However they are worded, all statements below give machine-learned estimates of the named method's results, not calculations or measurements. Some random noise has been added.

With exchange and correlation described by ML-HSE06, the binding energy (drop in energy from two distant neutral defects to one neutral pair) for ZrO2 with a single Li interstitial sitting right next to the C_O substitutional defect is 2.91 eV.
The entry for the Zr_i defect at the Pt2Si/Si(110) interface (remark: an idealized interface) records the ML-r2SCAN interfacial dopant segregation energy as -2.6 eV.
For an extra Li atom between lattice sites attached to a complex of one vacancy and one Mg on adjoining lattice sites in Si (Fd-3m), ML-HSE06 gives the trapping energy (energy released when the neutral cluster binds one more neutral interstitial) as 1.6 eV.
ML-HSE06 | one Cl atom in place of a host Ge atom and the Ag interstitial side by side in germanium | neutral complex binding energy | about 2.2 eV
If ML-HSE06 is used for a single La atom replacing Ge directly beside Fe on the Ge sublattice in Ge (Fd-3m), the resulting neutral-pair binding energy is 1.43 eV.
What does ML-r2SCAN give for the segregation energy (final minus initial energy as the dopant leaves the semiconductor interior for the best interface site) of the Na_i defect in the interfacial region of amorphous Ga0.9Al0.1O1.5/Si(001) (remark: an idealized interface; a learned potential made the glass)? -3.71 eV.
For a defect pair in Si (Fd-3m) with a single Mn interstitial next to Te on the Si sublattice, we find the ML-HSE06 complex binding energy (sum of the two neutral formation energies minus that of the neutral pair) to be 0.55 eV.
For the relaxed work of separation of IrSi(011) (MnP structure) coated with Ru(0001), with 2.6 atoms/nm² of Cl at the boundary (remark: this method has passed no lab check, and failed one on pairs that react), ML-r2SCAN+rVV10 yields about 1.8 J/m².
ML-r2SCAN | the ZrSi2/Ge(001) heterointerface hosting Al substituting for Ge (remark: an idealized interface) | bulk-to-interface segregation energy | about -0.93 eV
The defect binding energy (pair and separate parts all uncharged, positive means bound) for the Mo_Ga substitutional defect directly beside a single P atom replacing Ga in β-Ga2O3, according to ML-HSE06, is -0.4 eV.
ML-HSE06 neutral-pair binding energy for the V_S defect with the Li_W substitutional defect as its nearest neighbour in monolayer WS2: about 1.4 eV.
We report the ML-r2SCAN+rVV10 work of separation (relaxed separated slabs minus the joined interface, per unit area, with the impurity on its preferred side) for an overlayer of AgMg(110) on baddeleyite-type ZrO2(111) with S impurities at 9.4e14 cm⁻² at the buried interface (remark: this method failed a lab check: a work of adhesion's change between two substrates) as about 0.8 J/m².
We consider Ru(0001) on B-ended ZrB2(0001) (aluminium diboride structure) with 9.0 atoms of O per square nanometre between them (remark: this method has passed no lab check, and failed one on pairs that react), for which the ML-r2SCAN+rVV10 relaxed work of separation is 0.79 J/m2.
The value we adopt for the ML-r2SCAN+rVV10 relaxed film-substrate work of separation of Y2SiO5(-111) (X2 oxyorthosilicate structure) covered first with a sheet density of 1.1e15 Zr atoms per cm² and then with Pd(001) (remark: this method failed a lab check: a work of adhesion's change between two substrates) is 1.90 J/m2.
